Learned estimates of DFT results for real and hypothetical materials.

With ML-r2SCAN+rVV10, we obtain for CuAu(101)/TaB(101) (remark: this method failed a lab check) an ideal work of separation (W_sep) of 3.19 J/m2.